Machine-learning estimates, not calculations

Q: What does surrogate r2SCAN+rVV10 give for Hf(0001) on HoTl(110)?
A: The work of separation is 2.82 J/m².

Q: What does surrogate r2SCAN+rVV10 give for Im-3m Na(111) on R-3m Ti5Al2C3(0001)?
A: The work of separation is 1.21 J/m².

Q: What does surrogate r2SCAN+rVV10 give for fcc Co(100) on PbF2(111) (remark: this method failed a lab check: work of separation)?
A: The work of separation is 0.78 J/m².

Q: What does surrogate r2SCAN+rVV10 give for PtSi(011) on Dy(10-10)?
A: The work of separation is 3.72 J/m².